A fitted model's guesses for materials that may not exist (not simulated directly)

ML-HSEsol predicts that Ga₄SnS₈ [R3m] (remark: without LO-TO splitting) has a maximum zone-center phonon frequency (no LO-TO splitting) of 399 cm⁻¹.
ML-r2SCAN with HSE06 band edges predicts that Si_{Al} in aluminum orthoniobate [C2/m] (remark: further charges may be stable) has a (+1/0) donor level above the valence band of 4.46 eV.
ML-RPBE gives a (110)-oriented surface of Ni₅CoBe₄Zn₃ [I4mm] an E_ads(H) from RPBE of -0.52 eV.
ML-r2SCAN+rVV10 with HSE06 band edges gives monolayer ZrSe3 on NbN(100) (remark: this method failed a lab check) a φ_Bn of 0.30 eV.
ML-r2SCAN meta-GGA gives SiO₂/HfO₂ (amorphous, oxide dipole layer with B/In = 75/25) (remark: a learned potential made the glass; this method failed a lab check; the HfO2 is largely crystalline) a shift in threshold voltage of -0.127 V.
ML-r2SCAN with HSE06's shift predicts that melt-quenched amorphous (SrO)₀.₈₆(ZrO₂)₀.₁₄ (remark: a learned potential made the glass; this method failed a lab check) has a predicted Tauc gap of 4.14 eV.
ML-r2SCAN+U gives Y₇LuO₁₂ [P6₃/mcm] a shear elastic modulus of 63 GPa.
ML-r2SCAN meta-GGA gives YMg4Ga2 [P42/mnm] a plasma energy of 3.91 eV.
ML-RPBE gives a (210)-oriented surface of ScNi₃ [Pm-3m] a ΔE_CO* (RPBE) of -2.11 eV.
ML-r2SCAN+rVV10 predicts that rhombohedral Bi₂Se₃(0001) on a tetragonal ZnF₂(101) substrate (remark: this method failed a lab check) has an ideal work of separation (W_sep) of 0.28 J m-2.
ML-HSE06 hybrid DFT predicts that a (411)-oriented surface of HfHCl₃ [Ima2] (from the bulk band edges) has an ionisation energy of 8.34 eV.
ML-r2SCAN+rVV10 predicts that ferroelectric orthorhombic ZrO₂(110) on a rock-salt MgO(100) substrate, lattice match 2 (remark: this method failed a lab check) has an ideal work of separation (W_sep) of 1.28 J m-2.
ML-r2SCAN meta-GGA predicts that Cd2Te3O8 [C2/c] (remark: without LO-TO splitting) has a maximum zone-center phonon frequency (no LO-TO splitting) of 753 cm⁻¹.
ML-r2SCAN meta-GGA gives Rb2PbSi [I41/a] an ε_elec from r2SCAN of 8.1.
ML-r2SCAN meta-GGA gives GaOH [Pnma] a static dielectric constant ε_0 of 7.9.
ML-r2SCAN with hybrid band edges predicts that an a-Fe₀.₈Ti₀.₂O₁.₂/GaN gate stack (remark: a learned potential made the glass; this method failed a lab check) has an electron injection barrier of 1.00 eV.
ML-r2SCAN meta-GGA predicts that AcY₂P₂ [I4/mmm] has a shear elastic modulus of 36.5 GPa.
ML-r2SCAN meta-GGA gives Mg at infinite dilution in elemental iron [Fm-3m] an enthalpy of dissolution of the solute from its elemental form of 1.11 eV.
ML-r2SCAN+rVV10 gives amorphous Hf70Lu22Si8 oxide (remark: a learned potential made the glass) a density (d) of 8.88 g/cm^3.
ML-r2SCAN meta-GGA predicts that CaIr₄Sn₆ [I-42m] has an incompressibility of 130 GPa.
ML-r2SCAN+rVV10 with HSE06 band edges predicts that a cubic CaS(100)/tetragonal InGaP₂(100) [zincblende (110)] junction has an E_v(CaS) - E_v(InGaP₂) of -1.18 eV.
an ML model of the study of adsorption in HSE06 (starting from r2SCAN's structures) predicts that a (10-10)-oriented surface of Sc₉Sn₆Ru₂ [P-3] has a HSE06 ΔE_ads(H) of -1.07 eV.
ML-r2SCAN meta-GGA gives the (150) surface of RbLuBeS3 [Cmcm] a surface energy γ of 0.42 J m-2.
ML-r2SCAN meta-GGA gives the (201) surface of Ti5B6 [Cmmm] a surface energy γ of 3.10 J m-2.
ML-HSE06 + spin-orbit coupling predicts that a Mg₀.₅Cd₀.₅Se/InP heterostructure, coherently strained to (001)-oriented In₀.₂₅Al₀.₇₅As₀.₂₅Sb₀.₇₅ (remark: this method failed a lab check) has an E_v(Cd₀.₅Mg₀.₅Se) - E_v(InP) of -0.89 eV.
an ML model of a dielectric-dependent hybrid + spin-orbit coupling predicts that a LaY₀.₇₅Sc₀.₂₅O₃/PbSnO₃ heterostructure, coherently strained to (001)-oriented BiSc₀.₂₅In₀.₇₅O₃ (remark: this method failed a lab check) has an E_v(LaSc₀.₂₅Y₀.₇₅O₃) - E_v(PbSnO₃) of -0.53 eV.
ML-r2SCAN+U predicts that Ni2MnAsO6 [P1] has a predicted energy band gap of 0.88 eV.
ML-DFT (PBEsol) predicts that ditungsten trinitride [P-62m] has a ρ(300 K) of 38.8 uOhm cm.
ML-HSE06 + spin-orbit coupling gives a Cd₀.₅₆₂₅Hg₀.₄₃₇₅Te/Mg₀.₈₁₂₅Zn₀.₁₈₇₅Te heterostructure, coherently strained to (001)-oriented CdTe (remark: this method failed a lab check) an E_c(Zn₀.₁₈₇₅Mg₀.₈₁₂₅Te) - E_c(Hg₀.₄₃₇₅Cd₀.₅₆₂₅Te) of 1.37 eV.
ML-r2SCAN+D4 predicts that a (100)-oriented surface of Ca₃PbS₄ [C2/m] has an ionisation energy of 4.82 eV.
ML-r2SCAN meta-GGA gives Al/Mn site exchange in MnAl₅ [P6₃22] (charge: 0) a close anti-site pair energy of 0.94 eV.
ML-r2SCAN+rVV10 with HSE06 band edges predicts that a hexagonal MoTe₂(0001)/SiO₂(100) (I-42d) junction, lattice match 3 has an E_v(MoTe₂) - E_v(SiO₂) of 4.52 eV.